Estimated by a model fitted to DFT

MgAu(110) [Pm-3m] on a HfSiO4(101) [I41/amd] substrate | ML-estimated r2SCAN+rVV10 (remark: this method failed a lab check: work of separation) | work of separation per unit area 1.76 J/m^2